non-crystalline lanthanum titanium germanium oxynitride (La0.43Ti0.42Ge0.15O1.107N0.452)
functional: ML-r²SCAN+rVV10
remark: a learned potential made the glass
Young's modulus: 98 GPa

non-crystalline lanthanum aluminum oxynitride (La0.96Al0.04O0.83N0.447)
functional: ML-r²SCAN+rVV10
remark: a learned potential made the glass
Young's modulus: 68 GPa

non-crystalline Si0.59H0.26Al0.15 (2.610 g/cc)
functional: ML-r²SCAN+rVV10
remark: a learned potential made the glass
Young's modulus: 130 GPa

non-crystalline Se0.4Te0.39As0.13Zr0.08
functional: ML-r²SCAN+rVV10
remark: a learned potential made the glass
Young's modulus: 19 GPa

amorphous Si77H23 at 2.102 g/cm³
functional: ML-r²SCAN+rVV10
remark: a learned potential made the glass
Young's modulus: 84 GPa

amorphous Hf59Zr23Sc10Y8 oxide
functional: ML-r²SCAN+rVV10
remark: a learned potential made the glass
Young's modulus: 143 GPa

non-crystalline Na0.58Mg0.26In0.16O0.79
functional: ML-r²SCAN+rVV10
remark: a learned potential made the glass
Young's modulus: 60 GPa

non-crystalline Sn0.68Mg0.19W0.13O1.94
functional: ML-r²SCAN+rVV10
remark: a learned potential made the glass
Young's modulus: 114 GPa